Surrogate-model predictions

1. Si3N4 (space group P63/m), I_N bound to a nearest-neighbour N vacancy in charge state +3, β-phase: ML-estimated HSE06 energy barrier for diffusion (excluding formation) 5.01 eV
2. monoclinic ZrO2 (space group P21/c), Fe_Zr-V_Zr pair: estimated HSE06 (remark: shallow levels aren't counted) E(-3/-5) − E_VBM 2.32 eV
3. hafnon (HfSiO4), K on Si's site next to interstitial H: surrogate HSE06 (remark: shallow levels aren't counted) thermodynamic +1/0 level above the valence band 1.19 eV
4. bulk 2H-MoS2, Ti_Mo substitutional defect and W occupying one Mo site on neighbouring sites: ML-HSE06 neutral binding energy -0.13 eV
5. cubic AlAs, Te on As's site next to interstitial F: estimated HSE06 binding energy for E_F pinned at mid-gap 0.56 eV
6. bulk 2H-WS2, Na_W substitution paired with a tin atom occupying a tungsten site: ML-HSE06 binding energy (positive if they attract) (Na_W(-1) + Sn_W(-2) → Na_W–Sn_W(-3)) 0.05 eV
7. crystalline InGaZnO4, with Ga and Zn ordered in rows, complex of Ge replacing an In atom and a F_i interstitial: surrogate HSE06 (remark: shallow levels aren't counted) +2/+1 charge-state transition energy above the VBM 0.07 eV
8. fluorite CaF2, S on the F site paired with a F vacancy [+2]: estimated r2SCAN activation energy for migration 1.7 eV
9. wurtzite GaN, N on Ga's site next to Sb on Ga's site: ML-predicted HSE06 binding energy (positive if they attract) (N_Ga(0) + Sb_Ga(+2) → N_Ga–Sb_Ga(+2)) 0.76 eV
10. low quartz (SiO2), N_O-O_i complex: surrogate HSE06 energy released by the reaction N_O(+1) + O_i(0) → N_O–O_i(+1) 2.53 eV
11. LiTaO3 (space group R3c), interstitial Al [+1], rhombohedral: estimated r2SCAN long-range migration barrier 1.45 eV
12. 4H-SiC (space group P63mc), S_C-S_C complex: ML-HSE06 association energy for S_C(0) + S_C(0) → S_C–S_C(0) 0.27 eV
13. α-Al2O3, 1NN complex of substitutional B on the Al site with Zn on the Al sublattice: ML-predicted HSE06 (remark: shallow levels aren't counted) thermodynamic charge transition level (-1/-3) from the valence band 7.67 eV
14. fluorite CeO2, iron atom at an interstitial site beside phosphorus in place of one oxygen atom: ML-estimated HSE06 neutral binding energy 1.76 eV
15. h-BN (space group P63/mmc), single F interstitial immediately neighbouring an interstitial N atom: ML-predicted HSE06 energy gain upon F_i(+1) + N_i(0) → F_i–N_i(+1) 3.21 eV
16. cuprite Cu2O, mobile interstitial Ga in the +3 charge state: ML-predicted HSE06 hopping barrier for long-range diffusion 0.61 eV